Provenance: each value below was estimated by a machine-learned model emulating the named method, and none was calculated or measured. Some random noise has been added.

If estimated HSE06 is used for a nitrogen substitutional on oxygen paired with an yttrium substitutional on tin in α-SnO, the resulting complex binding energy for neutral defects (isolated defects minus complex) is 0.3 eV.
Based on estimated HSE06, the complex binding energy (sum of the two neutral formation energies minus that of the neutral pair) for Cu at a site normally held by W as a nearest neighbour of N occupying one S site in ML WS₂ is estimated at 1.05 eV.
We report the estimated HSE06 binding energy (positive if they attract) (between neutral defects) for C on Sb's site next to interstitial Pt in zinc-blende GaSb (F-43m) as about 0.3 eV.
Method: estimated HSE06; property: binding energy (positive if they attract) (between neutral defects); structure: As<sub>Zr</sub>–Hf<sub>i</sub> in monoclinic ZrO<sub>2</sub> (P2<sub>1</sub>/c, monoclinic); value: about 4.16 eV.
If you need the binding energy for neutral pair from neutral constituents (> 0 is attractive) for interstitial B next to interstitial Cl in theta-Al2O3 (C2/m), estimated HSE06 gives 5.7 eV.
For the Bi–Te complex (Bi_N–Te_N) in β-Si3N4 (#176), the association energy (neutral defects, positive if bound) expected from estimated HSE06 is about 0.9 eV.
Question: For a nearest-neighbor Cl_O–Naᵢ pair in rhombohedral perovskite AlLaO₃, what is the complex binding energy (neutral pair from neutral constituents, energy released on pairing) in estimated HSE06? Answer: 0.1 eV.
The estimated HSE06 data give the binding energy of the complex (neutral defects, positive if bound) for a vacancy of As next to interstitial N in zinc-blende AlAs (F-43m) as about 5.42 eV.
For a nearest-neighbor H_O–Nb_i pair in cubic yttrium(III) oxide (#206), estimated HSE06 gives the pair binding energy (neutral defects, positive means attraction) as about 1.4 eV.
The estimated HSE06 binding energy (energy cost of separating the pair) for neutral pair from neutral constituents for the Ni-H pair (Ni_i–H_O) in m-HfO2 is 2.8 eV.
According to estimated HSE06, the pairing energy (positive = bound) for neutral defects for a Zrᵢ-Cl_O pair in α-quartz GeO₂ (P3₁21, No. 152) equals about -0.5 eV.
For a vanadium atom occupying a Ti lattice site next to a Sb atom occupying an O lattice site in rutile TiO2 (P42/mnm), estimated HSE06 gives the binding energy (positive if they attract) (between neutral defects) as about 1.0 eV.
Turning to B on Sr's site next to Cd on Ti's site in tetragonal SrTiO3 (I4/mcm), the estimated HSE06 binding energy of the complex (positive = bound) for neutral pair from neutral constituents amounts to 3.77 eV.
For reference, the estimated HSE06 binding energy (positive if they attract) (between neutral defects) for Cr on Zn's site next to interstitial H in zinc-blende ZnS (F-43m) is about 1.81 eV.
With the estimated HSE06 functional, the binding energy of the complex (energy cost of separating the pair) for neutral pair from neutral constituents for the Au–Ru complex (Au_i–Ru_i) in bromellite (beryllium oxide) works out to 2.9 eV.
